Approximate values from a learned model for materials that may not exist (not calculations)

- Zr6RuBi2 in P-62m: ML-DFT-r2SCAN largest spin moment within a sphere 0.18 μB
- CuCoGe3 in I4mm, #107: ML-DFT-r2SCAN largest spin moment within a sphere 0.50 μB
- Sc2Re3Cu in C2/m: ML-DFT-r2SCAN largest spin moment within a sphere 0.20 μB
- FeGaWO6 in C2/c, #15: ML-r2SCAN+U largest spin moment within a sphere 4.07 μB
- La2CoSnO6 in P21/c, #14: ML-r2SCAN+U largest spin moment within a sphere 2.62 μB
- MnRh5Ga6 in Immm, #71: ML-DFT-r2SCAN largest spin moment within a sphere 3.45 μB
- Ge4FeAl3 in I4/mcm, #140: ML-DFT-r2SCAN largest spin moment within a sphere 1.81 μB
- TiCrIr6 in P4/mmm, #123: ML-DFT-r2SCAN largest spin moment within a sphere 2.27 μB
- Tl2LiCrCl6 in P-3m1, #164: ML-r2SCAN+U+rVV10 largest spin moment within a sphere 2.75 μB
- YSc8Cu2Pd in Pnc2, #30: ML-DFT-r2SCAN largest spin moment within a sphere 0.27 μB
- CaV2Ga2 in I4/mmm, #139: ML-DFT-r2SCAN largest spin moment within a sphere 1.63 μB
- Y2CuLiZn in Imm2: ML-DFT-r2SCAN largest spin moment within a sphere 0.11 μB